{"compound": "calcium zirconium phosphide (CaZr4P5)", "space_group": "R-3m, rhombohedral", "method": "ML-r2SCAN, quasi-harmonic to first order", "mean linear thermal expansion at 300 K by r2SCAN [10⁻⁶/K]": 9.4}
{"compound": "Si0.03125Ge0.96875/GaAs on Si0.75Ge0.25(001)", "method": "ML-HSE06+SOC", "remark": "this method failed a lab check", "hole barrier from the first layer into the second [eV]": 0.55}
{"compound": "amorphous Si50Y29Hf21 oxide", "method": "ML-r2SCAN+rVV10", "remark": "a learned potential made the glass", "Young's modulus [GPa]": 94}
{"compound": "Ba2CaB2S6", "space_group": "C2/m", "system": "temperature: 300", "method": "ML-r2SCAN+rVV10", "mean lattice thermal conductivity with one isotope of each element at 300 K by the Boltzmann equation in r2SCAN [W/(m K)]": 1.37}
{"compound": "Y2Sc7 intermetallic", "space_group": "C2/m, monoclinic", "method": "ML-r²SCAN", "phonon-limited resistivity at 300 K [μΩ cm]": 132}
{"compound": "NiGeTe", "space_group": "Pmn2_1, orthorhombic", "method": "ML-r²SCAN", "estimated band gap [eV]": 0.00}
{"compound": "strontium gallium niobium oxide (Sr10GaNb5O24)", "space_group": "P1, triclinic", "method": "ML-r²SCAN", "mean electron mass [m_e]": 1.83}
{"compound": "ordered Hf0.875Ti0.125O2", "space_group": "P-42m, tetragonal", "system": "Zr-on-Hf substitution (ZrHf)", "method": "an ML model of the study of a defect (r2SCAN, against HSE06's band edges)", "remark": "further charges may be stable", "defect's formation energy in mid-gap, under the growth that favours it [eV]": 0.22}
{"compound": "LaPt5 on F-terminated diamond(001)", "method": "ML-r²SCAN", "interface energy [J/m²]": -2.60}
{"compound": "Na4La6Te9S4O41", "space_group": "R-3m, rhombohedral", "system": "(12-32) surface plane", "method": "ML-r²SCAN", "adsorption energy of HCOO by r2SCAN [eV]": -0.66}
{"compound": "single-layer phosphorene on a Cu(100) electrode", "method": "ML-r2SCAN+rVV10", "unrelaxed work of separation [J/m²]": 1.61}
{"compound": "BaMg4GeSi2", "space_group": "P4/mmm", "method": "ML-r²SCAN", "estimated band gap [eV]": 0.00}